Estimates from a network trained on simulations for materials that may not exist

With ML-r²SCAN, we obtain for hexagonal Dy5Ge3B (#193) (remark: 4f levels left out) an estimated band gap of 0.0 eV.

With ML-r²SCAN, we obtain for chalcopyrite MgSnP2 an electronic permittivity by r2SCAN of 8.

Calculations on CaI2Cl4 (Imma) with ML-HSEsol yield an electronic permittivity of 3.7.

Calculations on non-crystalline Zr0.75Al0.25O0.311N1.042 with ML-r2SCAN with HSE06's shift (remark: a learned potential made the glass; this method failed a lab check) yield an estimated Tauc gap of 2.9 eV.

Calculations on monoclinic Dy4N2Te3 (#14) with ML-r2SCAN+rVV10 yield a mean electron mass of 1.8 m_e.

With ML-r2SCAN+U, we obtain for monoclinic Y2NiPdS3O3 (#12) a hole mass of 1.3 m_e.

With ML-r²SCAN, we obtain for a Pb3V/a-ZrO2 stack (remark: a learned potential made the glass) a unrelaxed work of separation of 0.5 J/m².

With ML-HSE, we obtain for monoclinic Lu4HfGe2Te12 (#12) an energy of formation of -1.0 eV/atom.

With ML-r2SCAN+rVV10, we obtain for triclinic C7H5Cl2N3 (#2) an estimated band gap of 3.2 eV.

With ML-r²SCAN, we obtain for TiIr3 in contact with ZnSe(001) an interface energy of 1.0 J/m².

Calculations on triclinic Cu2CdSiS4 (#2) with ML-r2SCAN+rVV10 yield an estimated band gap of 1.5 eV.

With ML-r²SCAN, we obtain for SbScO3 (Pnma) a mean linear thermal expansion at 300 K of 8 ppm/K.

Calculations on orthorhombic Co2TiO4 (cobalt orthotitanate) (#62) with ML-r2SCAN+U yield a hole mass of 8 m_e.

With ML-r2SCAN with HSE06 band edges, we obtain for a Zn-for-Si substitution in orthorhombic Ca4MgSi2N6 (#70) (remark: further charges may be stable) a transition level above valence band (0/-1) of 0.9 eV.

With ML-r2SCAN+rVV10 with HSE06 band edges, we obtain for ML phosphorene in contact with TaN(100) (remark: this method failed a lab check) an electron barrier of 0.4 eV.

Calculations on the (10-10) surface of BNi2 (P63/mmc) with ML-r²SCAN yield a surface energy of 2.3 J/m2.